amorphous Li58Ga35Hf7 oxide by ML-DFT (r2SCAN) (remark: a learned potential made the glass) -> static relative permittivity ε_r 10.7
melt-quenched amorphous Ge0.18Si0.12Te0.08S0.62 by ML-DFT (r2SCAN) (remark: a learned potential made the glass) -> static relative permittivity ε_r 6.24